Estimates from a network trained on simulations for possibly hypothetical materials (not simulated directly)

F-43m ScNiSb(110) on P4/nmm PbBrF(001) | ML-r²SCAN+rVV10 with HSE06 band edges | valence band offset of ScNiSb with respect to PbBrF: 3.20 eV
Ta3N5(001) [Cmcm] with a GeSe(100) [Pnma] overlayer | ML-r²SCAN+rVV10 with HSE06 band edges | valence band offset of GeSe with respect to Ta3N5: 0.97 eV
CuPN2(101) [I-42d] with an InGaO3(0001) [P6_3/mmc] overlayer | ML-r²SCAN+rVV10 with HSE06 band edges | valence band offset of InGaO3 with respect to CuPN2: -1.94 eV
CuGaSe2(101) [I-42d] with a Ba2ZnAs2(010) [Ibam] overlayer | ML-r²SCAN+rVV10 with HSE06 band edges | valence band offset of Ba2ZnAs2 with respect to CuGaSe2: 0.68 eV
PbTe(100) [Fm-3m] with an YCrO3(100) [Pnma] overlayer, fit 2 | ML-r²SCAN+rVV10 with HSE06 band edges | valence band offset of YCrO3 with respect to PbTe: -2.09 eV
InGaP2(100) [P-4m2] [zincblende (110)] with a Ba3Nb2O8(0001) [R-3m] overlayer | ML-r²SCAN+rVV10 with HSE06 band edges | valence band offset of Ba3Nb2O8 with respect to InGaP2: -1.72 eV
C2/m MgV2O6(001) on P63mc ZnO(10-10) | ML-r²SCAN+rVV10 with HSE06 band edges | valence band offset of MgV2O6 with respect to ZnO: -1.00 eV
PbS(111) [Fm-3m] with an InSb(100) [F-43m] overlayer | ML-r²SCAN+rVV10 with HSE06 band edges | valence band offset of InSb with respect to PbS: 0.44 eV
PbBrF(001) [P4/nmm] with a BaSiO3(001) [P2_12_12_1] overlayer | ML-r²SCAN+rVV10 with HSE06 band edges | valence band offset of BaSiO3 with respect to PbBrF: 0.60 eV
HfO2(011) [Pbca] with a WS2(0001) [P6_3/mmc] overlayer | ML-r²SCAN+rVV10 with HSE06 band edges | valence band offset of WS2 with respect to HfO2: 1.74 eV
TiFeSn(110) [F-43m] with an YNiBi(110) [F-43m] overlayer | ML-r²SCAN+rVV10 with HSE06 band edges | valence band offset of YNiBi with respect to TiFeSn: 0.69 eV
TaON(11-1) [P2_1/c] with a NaF(100) [Fm-3m] overlayer | ML-r²SCAN+rVV10 with HSE06 band edges | valence band offset of NaF with respect to TaON: -3.14 eV
PrOBr(001) [P4/nmm] with a CuInO2(01-12) [R-3m] overlayer | ML-r²SCAN+rVV10 with HSE06 band edges (remark: 4f levels left out) | valence band offset of CuInO2 with respect to PrOBr: 2.45 eV
HgCdTe2(100) [P-4m2] [zincblende (110)] with a Ca3SnO(110) [Pm-3m] overlayer | ML-r²SCAN+rVV10 with HSE06 band edges | valence band offset of Ca3SnO with respect to HgCdTe2: 1.19 eV
Fe2S(100) [P4_32_12] with a Gd3NbO7(100) [Cmcm] overlayer | ML-r²SCAN+rVV10 with HSE06 band edges (remark: 4f levels left out) | valence band offset of Gd3NbO7 with respect to Fe2S: -2.43 eV
PbBr2(001) [Pnma] with a CuBr(100) [F-43m] overlayer | ML-r²SCAN+rVV10 with HSE06 band edges | valence band offset of CuBr with respect to PbBr2: 1.89 eV
Bi2O2Se(103) [I4/mmm] with a Sr4As2O(001) [I4/mmm] overlayer | ML-r²SCAN+rVV10 with HSE06 band edges | valence band offset of Sr4As2O with respect to Bi2O2Se: 0.88 eV
InGaP2(112) [P-4m2] [zincblende (110)] with a TiO2(112) [I4_1/amd] overlayer | ML-r²SCAN+rVV10 with HSE06 band edges | valence band offset of TiO2 with respect to InGaP2: -2.94 eV
WSe2(0001) [P6_3/mmc] with a Pb2ZrTiO6(110) [I4mm] [perovskite (100)] overlayer | ML-r²SCAN+rVV10 with HSE06 band edges | valence band offset of Pb2ZrTiO6 with respect to WSe2: -0.54 eV
MoSe2(0001) [P6_3/mmc] with a P2O5(100) [Pnma] overlayer | ML-r²SCAN+rVV10 with HSE06 band edges | valence band offset of P2O5 with respect to MoSe2: -5.83 eV
BiVO4(010) [C2/c] with a BaSb2O6(10-11) [P-31m] overlayer | ML-r²SCAN+rVV10 with HSE06 band edges | valence band offset of BaSb2O6 with respect to BiVO4: -1.07 eV
Fm-3m AgCl(111) on P63/mmc MoTe2(0001) | ML-r²SCAN+rVV10 with HSE06 band edges | valence band offset of AgCl with respect to MoTe2: -0.57 eV
Cmce KO(110) on F-43m CdSe(110), fit 2 | ML-r²SCAN+rVV10 with HSE06 band edges | valence band offset of KO with respect to CdSe: 0.47 eV
CaS(100) [Fm-3m] with a SiO2(101) [I-42d] overlayer | ML-r²SCAN+rVV10 with HSE06 band edges | valence band offset of SiO2 with respect to CaS: -2.85 eV